At the ML-r2SCAN+rVV10 level, non-crystalline aluminum boron tin oxide (B/(Al+B+Sn) = 0.44, Sn/(Al+B+Sn) = 0.09) (remark: a learned potential made the glass) shows a formation energy per atom of -2.73 eV per atom.

At the ML-DFT (r2SCAN) level, the (101) face of V-Al compound V11Al4 (P4_2/mnm) shows an E_surf of 2.36 J m-2.